Estimates, from a fitted model

For each compound: ML-estimated lattice thermal conductivity [W/(m K)]; ML-estimated total thermal conductivity [W/(m K)]; ML-estimated atomic volume Ω [Å³ per atom]; ML-estimated CTE [10⁻⁶/K]
Ba5Be6Zn4As10: 3.33 2.39 22 13
Hf₀.₈₁InSb₀.₂Bi₀.₈: 1.82 8.9 25 14
K1.45Rb1.55Sb2Au3 [R-3m]: 0.54 0.73 31 36
Er1 Ni1 P1: 6.4 13.3 16.4 12
Al₀.₂In₀.₈As: 11.6 6.8 27 5.3
As2 Er1: 3.16 6.6 21 12
ZnCuSb: 2.55 35.8 18.3 18
Cl4 Cr1 Nb1 O2: 2.72 1.89 20 20
ZrNiBi: 4.40 12.2 19.4 12
BiCoHf [F-43m]: 8.6 8.8 19.3 9
DyRh0.111Ni0.629Bi1.76: 1.39 10.2 24 14
Na₀.₃K₀.₇InSe₂: 1.06 1.07 29 22
As7 Ba3 Mg6 Na3: 2.03 2.01 26 17
Ba1 Mg1 Sb2 Zn1: 1.59 1.43 30 15
Li2.24In1.2696Mg0.1104Ag0.38: 1.59 32.7 19.2 29
Sc₀.₉Ho₀.₁AuSn: 5.9 4.34 22 12
Cu₁.₃₀₅Zn₀.₁₄₅Mn₀.₅₈As₀.₉₇: 1.37 4.19 15.1 19
Cu2 Te2 Zn1: 1.78 1.78 22 14
Bi1 K1 Zn1: 1.61 2.11 32 26
Ge1 Sb4 Se7 [P3̄m1]: 0.70 0.79 26 17
Si3Ni: 15.0 29.1 14.7 9
Ru0.9Ni0.1Si: 7.5 14.4 13.0 9
Ni3 Se2 Zn2: 2.62 9.8 15.1 16
Al₀.₄₅In₀.₅₅CuTe₂: 4.20 2.86 28 9